crystal & space group & functional & magnon band width [meV] \\
\hline
Li$_4$ScMo$_2$Cl$_{15}$ & P$\bar{1}$ & ML-r²SCAN+U+rVV10 & 6.8 \\